ML-DFT (r2SCAN) gives O6Th2Ti (#121) an electron effective mass of 4 m_e.

ML-DFT (r2SCAN) predicts that As3Bi3MnPbSe12 (#7) has an electron effective mass of 0.6 m_e.

ML-DFT (r2SCAN) predicts that La18MoO36Te2 (#4) has an electron effective mass of 10 m_e.

ML-DFT (r2SCAN) predicts that O9Sr4Ta2 (#165) has an electron effective mass of 0.8 m_e.

ML-r²SCAN+rVV10 gives Cs2H12N6Si (#147) an electron effective mass of 0.4 m_e.

ML-r²SCAN+U gives Cs2CrF5·4H2O (#15) an electron effective mass of 14 m_e.

ML-r²SCAN+rVV10 gives Br5ClRb2Re (#107) an electron effective mass of 2.0 m_e.

ML-DFT (r2SCAN) gives F20O3PRb6V3 (#14) an electron effective mass of 48 m_e.

ML-r²SCAN+rVV10 gives ordered W0.75Mo0.25Se0.5S1.5 (#156) an electron effective mass of 0.6 m_e.

ML-r²SCAN+rVV10 predicts that S3Tl3Y (#11) has an electron effective mass of 0.4 m_e.

ML-r²SCAN+rVV10 predicts that BaSrMgSe3 (Pnma) has an electron effective mass of 0.5 m_e.

ML-r²SCAN+U gives AlNa2O5V (#55) an electron effective mass of 7 m_e.

ML-r²SCAN+rVV10 predicts that Ag3Br21In2K3Na13 (#11) has an electron effective mass of 1.1 m_e.

ML-r²SCAN+rVV10 gives H15O8OsSn6 (#4) an electron effective mass of 6 m_e.

ML-HSE06 with spin-orbit coupling where it matters gives As2Ca2Hg (#36) an electron effective mass of 0.13 m_e.

ML-r²SCAN+U predicts that SrLaFeWO6 (Pc) has an electron effective mass of 4 m_e.

ML-r²SCAN+U predicts that F6GeZn (#216) has an electron effective mass of 0.5 m_e.

ML-r²SCAN+rVV10 gives C8H2Cu2N12O (C2/c) an electron effective mass of 12 m_e.

ML-r²SCAN+rVV10 predicts that CaF8Sb2 (#12) has an electron effective mass of 1.2 m_e.

ML-r²SCAN+rVV10 predicts that H33C29BrN6O5 (#24) has an electron effective mass of 12 m_e.

ML-DFT (r2SCAN) gives O11PdSc2Sr6 (#1) an electron effective mass of 7 m_e.

ML-DFT (r2SCAN) predicts that FeO3PdRa (#44) has an electron effective mass of 2.0 m_e.

ML-DFT (r2SCAN) gives BaSbF6 (P42/mcm) an electron effective mass of 3 m_e.

ML-r²SCAN+U gives Br2Cl2KLiNb (#16) an electron effective mass of 8 m_e.

ML-r²SCAN+U gives Cs3Mo2O8 (C2/c) an electron effective mass of 28 m_e.

ML-DFT (r2SCAN) predicts that Bi4CsSe7 (#12) has an electron effective mass of 0.4 m_e.

ML-DFT (r2SCAN) predicts that KMg4O7Sb (#186) has an electron effective mass of 0.4 m_e.

ML-DFT (r2SCAN) gives O8SiSn6 (#216) an electron effective mass of 0.5 m_e.

ML-r²SCAN+rVV10 gives C15H7NO3Co (#2) an electron effective mass of 5 m_e.

ML-r²SCAN+rVV10 predicts that H6Hf3O18P4V2 (#5) has an electron effective mass of 18 m_e.

ML-r²SCAN+U+rVV10 predicts that F4FeH4N (#31) has an electron effective mass of 23 m_e.

ML-DFT (r2SCAN) gives CrGaMn2S4 (#164) an electron effective mass of 1.7 m_e.